Estimated by a model fitted to DFT

| Compound | Space group | System | Functional | Remark | Transition level above valence band (-1/-2) [eV] |
|---|---|---|---|---|---|
| HfO$_{2}$ (hafnium(IV) oxide) | Pca2$_{1}$ | defect pair of the vanadium interstitial and the carbon interstitial | ML-HSE06 | shallow levels aren't counted | 4.82 |